Surrogate-model predictions

ML-DFT (r2SCAN) predicts that Cr migration by the vacancy mechanism in Pt (Fm-3m) (fcc, on Pt's site, paired with a vacancy of Pt) has a migration barrier of 1.25 eV.